This document contains no calculations or measurements, only machine-learned estimates of what each named method would give. Some random noise has been added.

As for a layer of Rh(001) on a substrate of zircon-type ScPO4(100) with 1.1e15 Cl atoms per square centimetre sandwiched between them (remark: not checked against measurements), the interfacial work of separation (both surfaces relaxed, impurity retained by the one that binds it more strongly) with ML-r2SCAN comes out at 0.1 J/m2.
Here the binding energy (cost of moving the two defects far apart, all species neutral) for the 1NN complex of S at an interstitial site with one Co atom in an interstitial position in WSe2 (P63/mmc) is given by ML-HSE06 as 1.0 eV.
For one Cl atom adsorbed on the sheet directly beside the Mo vacancy in monolayer MoS2, the complex binding energy (sum of the two neutral formation energies minus that of the neutral pair) expected from ML-HSE06 is 1.9 eV.
The ML-HSE06 number for the defect binding energy (pair and separate parts all uncharged, positive means bound) of As on the N sublattice and the Na_Si substitutional defect in adjacent positions in the β-Si3N4 lattice is about 5.20 eV.
Turning to the vacancy-centred In2ZnV cluster in Ge (Fd-3m) (remark: all defects neutral), the ML-HSE06 overall binding energy amounts to 2.9 eV.
Checked the ML-r2SCAN segregation energy (energy change on moving the dopant from inside the semiconductor to its most stable interface site) for an interface between LaS (relaxed from COD 1539531) and Ge(001) containing Ga substituting for Ge (remark: an idealized interface) and got 0.2 eV.
